Wherever a method is named below, the value is a machine-learned estimate of what it would give, not a calculation or measurement. Some random noise has been added.

For the segregation energy (negative when the best interface site is more stable than a site inside the semiconductor) for the Zr interstitial at the interface of NiSi (MnP type) on Ge(111) (remark: an idealized interface), the estimated DFT (r2SCAN) value is -2.49 eV.
The estimated hybrid DFT (HSE06) result for the binding energy (positive if they attract) (between neutral defects) of Cr_Ti–Si_O in anatase TiO2 (I41/amd, no. 141) is -0.2 eV.
System: the Mg_Si substitutional defect located at the Si(001)/amorphous Al2Hf2O7 boundary (remark: an idealized interface; a learned potential made the glass); functional: estimated DFT (r2SCAN); solute segregation energy (energy with the dopant at its preferred interface site less that with it in the semiconductor): -1.39 eV.
In this work, the impurity-modified work of separation for Sb(0001)/YB6(111) with 9.5 atoms/nm² of F between film and substrate (remark: this method has passed no lab check, and failed one on pairs that react) at the estimated r2SCAN+rVV10 level is 0.5 J/m^2.
In the estimated hybrid DFT (HSE06) description of Te at a site normally held by S in the first coordination shell of a single Cr atom replacing Mo in monolayer MoS2, the binding energy (energy released when two neutral defects form a neutral pair) is 0.83 eV.
The dopant segregation energy obtained with estimated DFT (r2SCAN) for the Be_Si substitutional defect at the Si(111) face beneath a layer of ReSi (remark: an idealized interface) is -2.2 eV.
Applied to the C_N–F_N complex in alpha-gallium(III) nitride, estimated hybrid DFT (HSE06) gives the binding energy (positive if they attract) (between neutral defects) as 3.06 eV.
According to estimated DFT (r2SCAN), the dopant segregation energy (best interface site relative to the semiconductor interior, negative if the interface is preferred) for the Ta interstitial placed at the YSi-on-SiGe(001) interface (remark: an idealized interface) equals about -2.5 eV.
The estimated r2SCAN+rVV10 data give the relaxed separation work (lower of the values for leaving the impurity on the film or on the substrate) for an overlayer of Co(0001) on SrO-terminated SrTiO3(001) with B at a dose of 5.3e14 cm^-2 at the buried interface (remark: this method failed a lab check: a work of adhesion's change between two substrates) as 2.9 J/m^2.
In the case of the Cu(111)/Ni2Si(210) interface with an amount of N equivalent to 1/3 ML (remark: not checked against measurements), the work of adhesion (energy per area to part the interface into relaxed surfaces, leaving the impurity where the energy is lower) from estimated DFT (r2SCAN) is 2.0 J/m^2.
The cumulative binding energy for a monovacancy with two As and two Sn substituted in its first shell in diamond cubic Si (Fd-3m) (remark: all defects neutral), according to estimated hybrid DFT (HSE06), is about 5.1 eV.
The table lists the estimated hybrid DFT (HSE06) complex binding energy (energy released on pairing) for neutral defects for Co on Ge's site next to F on Ge's site in zinc-blende SiGe (F-43m, an ordered alloy) as 1.2 eV.
The short answer is that the estimated hybrid DFT (HSE06) interstitial-to-cluster binding energy for the vacancy-dopant cluster BV in Si after capturing interstitial Cl (remark: all defects neutral) is 4.7 eV.
For the relaxed interfacial work of separation for Cu(111) in contact with ε-TaN-structured TaN(11-20) across an interface containing 1.3e15 atoms/cm² of Mn (remark: this method has passed no lab check, and failed one on pairs that react), the estimated r2SCAN+rVV10 value is 3.7 J/m^2.
Question: For Al(001) bonded to HfC(110) with 8.8e14 C atoms per square centimetre in between (remark: this method has passed no lab check, and failed one on pairs that react), what is the relaxed separation energy per unit area in estimated r2SCAN+rVV10? Answer: 2.2 J/m^2.
